If I recall correctly, CsFe2N2 has an ML-estimated work function φ of 1.6 electronvolts.

In what follows, the ML-estimated workfunction of Cr1.81Sb0.19S1.85Se1.15 is taken as 5.51 eV.

It is known that Yb3Ga has an ML-estimated work function φ of 2.61 electron-volts.